ML-HSE06 with spin–orbit coupling gives Ge/GaP0.6875Sb0.3125 on GaAs(001) (remark: this method failed a lab check) a valence-band offset (Ge minus GaP0.6875Sb0.3125) of 0.4 eV.

ML-HSE06 with spin–orbit coupling predicts that the Zn0.75Mg0.25S0.4375Te0.5625/In0.375Ga0.625As0.8125Sb0.1875 interface grown on GaSb(001) (remark: this method failed a lab check) has a valence-band offset (Zn0.75Mg0.25S0.4375Te0.5625 minus In0.375Ga0.625As0.8125Sb0.1875) of -0.7 eV.

ML-HSE06 with spin–orbit coupling gives the InxAl1−xP (x = 0.3125)/In0.3125Al0.6875P0.875Sb0.125 interface grown on GaAs(001) (remark: this method failed a lab check) a valence-band offset (In0.3125Al0.6875P minus In0.3125Al0.6875P0.875Sb0.125) of -0.4 eV.

ML-HSE06 with spin–orbit coupling gives the InxAl1−xP (x = 0.0625)/Hg0.0625Zn0.9375Se0.9375Te0.0625 interface grown on AlP(001) (remark: this method failed a lab check) a valence-band offset (In0.0625Al0.9375P minus Hg0.0625Zn0.9375Se0.9375Te0.0625) of -0.4 eV.

ML-HSE06 with spin–orbit coupling predicts that the In0.4375Ga0.5625As0.5625P0.4375/InxAl1−xAs (x = 0.125) interface grown on InP(001) (remark: this method failed a lab check) has a valence-band offset (In0.4375Ga0.5625As0.5625P0.4375 minus In0.125Al0.875As) of 0.3 eV.

ML-HSE06 with spin–orbit coupling predicts that the GaAs/Al0.875Ga0.125As0.9375P0.0625 interface grown on In0.25Ga0.75P(110) (remark: this method failed a lab check) has a valence-band offset (GaAs minus Al0.875Ga0.125As0.9375P0.0625) of 0.6 eV.

ML-HSE06 with spin–orbit coupling predicts that the InxGa1−xAs (x = 0.25)/Al0.125Ga0.875As0.4375Sb0.5625 interface grown on InAs(110) (remark: this method failed a lab check) has a valence-band offset (In0.25Ga0.75As minus Al0.125Ga0.875As0.4375Sb0.5625) of -0.2 eV.

ML-HSE06 with spin–orbit coupling gives the In0.1875Ga0.8125As0.625Sb0.375/InAs1−xPx (x = 0.875) interface grown on InP(001) (remark: this method failed a lab check) a valence-band offset (In0.1875Ga0.8125As0.625Sb0.375 minus InAs0.125P0.875) of 0.7 eV.

ML-HSE06 with spin–orbit coupling gives ZnSe/In0.0625Al0.9375As0.9375P0.0625 on InP(110) (remark: this method failed a lab check) a valence-band offset (ZnSe minus In0.0625Al0.9375As0.9375P0.0625) of -0.5 eV.

ML-HSE06 with spin–orbit coupling gives the AlAs1−xPx (x = 0.6875)/AlxGa1−xAs (x = 0.375) interface grown on InAs0.875P0.125(001) (remark: this method failed a lab check) a valence-band offset (AlAs0.3125P0.6875 minus Al0.375Ga0.625As) of -0.4 eV.

ML-HSE06 with spin–orbit coupling gives the ZnSe1−xTex (x = 0.75)/MgSe interface grown on InP(110) (remark: this method failed a lab check) a valence-band offset (ZnSe0.25Te0.75 minus MgSe) of 1.8 eV.

ML-HSE06 with spin–orbit coupling predicts that the ZnS1−xTex (x = 0.9375)/AlSb interface grown on Zn0.125Cd0.875Se(001) (remark: this method failed a lab check) has a valence-band offset (ZnS0.0625Te0.9375 minus AlSb) of -0.5 eV.

ML-HSE06 with spin–orbit coupling gives the InxGa1−xAs (x = 0.3125)/In0.4375Al0.375Ga0.1875As interface grown on Zn0.375Cd0.625S(001) (remark: this method failed a lab check) a valence-band offset (In0.3125Ga0.6875As minus In0.4375Al0.375Ga0.1875As) of 0.2 eV.

ML-HSE06 with spin–orbit coupling predicts that the Zn0.875Cd0.125Se0.1875Te0.8125/AlP1−xSbx (x = 0.875) interface grown on InAs(110) (remark: this method failed a lab check) has a valence-band offset (Zn0.875Cd0.125Se0.1875Te0.8125 minus AlP0.125Sb0.875) of -0.5 eV.

ML-HSE06 with spin–orbit coupling gives the ZnTe/CdxMg1−xS (x = 0.4375) interface grown on Cd0.4375Mg0.5625S(001) (remark: this method failed a lab check) a valence-band offset (ZnTe minus Cd0.4375Mg0.5625S) of 2.1 eV.

ML-HSE06 with spin–orbit coupling predicts that the MgS1−xTex (x = 0.25)/AlxGa1−xSb (x = 0.5) interface grown on InAs(001) (remark: this method failed a lab check) has a valence-band offset (MgS0.75Te0.25 minus Al0.5Ga0.5Sb) of -1.7 eV.